{"compound": "SSn", "space_group": "#62", "system": "300 K", "method": "ML-r2SCAN+rVV10", "κ_lat (c axis) [W/m-K]": 1.75}
{"compound": "Al2GaMnO6", "space_group": "#14", "system": "300 K", "method": "ML-r2SCAN+U", "κ_lat (c axis) [W/m-K]": 6.8}
{"compound": "Mg2PtSe6Sn", "space_group": "#166", "system": "300 K", "method": "ML-r2SCAN+rVV10", "κ_lat (c axis) [W/m-K]": 2.24}
{"compound": "Be3O8Ta2", "space_group": "#64", "system": "300 K", "method": "ML-r²SCAN", "κ_lat (c axis) [W/m-K]": 17.9}
{"compound": "Al3FeMgSc3Se11", "space_group": "#2", "system": "300 K", "method": "ML-r2SCAN+rVV10", "κ_lat (c axis) [W/m-K]": 1.86}
{"compound": "FHoO", "space_group": "#129", "system": "300 K", "method": "ML-r²SCAN", "κ_lat (c axis) [W/m-K]": 3.11}
{"compound": "Rb2TeS3", "space_group": "P21/c", "system": "at 300 K", "method": "ML-r2SCAN+rVV10", "κ_lat (c axis) [W/m-K]": 0.53}
{"compound": "CaNaPS2Se2", "space_group": "#4", "system": "300 K", "method": "ML-r²SCAN", "κ_lat (c axis) [W/m-K]": 0.54}
{"compound": "Ca2CrSe4SO16", "space_group": "P4bm", "system": "at 300 K", "method": "ML-r2SCAN+U", "κ_lat (c axis) [W/m-K]": 0.98}
{"compound": "TiAl8C7", "space_group": "R-3m", "system": "at 300 K", "method": "ML-r²SCAN", "κ_lat (c axis) [W/m-K]": 14.1}
{"compound": "Mg2NiS6Ti", "space_group": "#148", "system": "300 K", "method": "ML-r2SCAN+U", "κ_lat (c axis) [W/m-K]": 3.14}
{"compound": "BaNb2O6", "space_group": "#12", "system": "300 K", "method": "ML-r²SCAN", "κ_lat (c axis) [W/m-K]": 2.36}